Estimates, from a fitted model

For each compound: ML-estimated average atomic volume [Å³]; ML-estimated total thermal conductivity [W/(m K)]; ML-estimated bulk modulus [GPa]; ML-estimated enthalpy of formation [eV/atom]
Ba5As3O12F: 17.1, 1.7, 69, -2.7
Ag4SeO5: 14.0, 1.1, 75, -0.45
SnRb2F6: 16.9, 2.3, 23, -3.0
Cs2MnO2: 23, 1.1, 32, -1.7
Ti3LiS6: 18.4, 1.7, 57, -1.5
Y3IrO7: 12.7, 3.7, 160, -3.0
Cu3Na2Si3O10: 12.0, 3.9, 69, -2.2
NiPd2O4: 11.0, 8, 170, -0.78
Pd3Ir: 14.5, 71, 230, 0.08
ZnH4P2S8 [P2_1/c, monoclinic]: 19.5, 1.7, 15, -0.38
Sr3TeNi2Cr2O12: 12.3, 2.0, 130, -2.3
SmAgP2H4CO7: 11.5, 1.1, 48, -1.8
BiFe0.33Sc0.67O3: 13.5, 1.8, 100, -2.2
GaLaRb2Si4O12: 15.2, 1.6, 68, -3.0
PbSeF: 22, 0.79, 51, -1.3
Y3I5O12: 16.3, 2.1, 61, -1.8
SmB5S11Br [P21/c]: 22, 1.9, 23, -0.79
Bi2Rb3Cl9: 32, 0.37, 15, -1.6
SrPO3: 14.7, 2.2, 68, -3.1
Co4H2O23S2Te6 [C2/c, monoclinic]: 13.1, 1.4, 49, -1.3
MgZn2As2: 19.5, 2.4, 62, -0.46
Cs3Cu20Se13: 19.8, 0.67, 51, -0.38
Zr2C3: 12.1, 25, 210, -0.68
K5Au0.7Ge0.3I2O2: 29, 0.67, 21, -1.5